Machine-learning estimates, not calculations

compound  functional  remark  work of separation [J/m²]
I4/mcm W₅Si₃ (101)/Cmcm Nb₂B₃ (010) interface  ML-r²SCAN+rVV10  -  4.35
Im-3m Li (110)/P6₃/mmc NiAs (10-11) interface  ML-r²SCAN+rVV10  -  2.19
Fm-3m Co (100)/R-3m NaInS₂ (10-14) interface  ML-r²SCAN+rVV10  this method failed a lab check: work of separation  1.7
Pnma GeSe (001)/P4₂/mnm ZnF₂ (101) interface  ML-r²SCAN+rVV10  -  0.28
P-42₁c Pd₄Se (110)/P-3m1 Ag₂BaS₂ (0001) interface  ML-r²SCAN+rVV10  this method failed a lab check: work of separation  1.79
F-43m ZnTe (111)A/P6₃/mmc BaAgSb (0001) interface  ML-r²SCAN+rVV10  -  0.35
Im-3m Mo (111)/P6/mmm TaB₂ (0001) interface  ML-r²SCAN+rVV10  -  4.65
Ca-terminated CaTiO₃ (010) with a Pb (111) overlayer  ML-r²SCAN+rVV10  this method failed a lab check: a work of adhesion's change between two substrates  0.45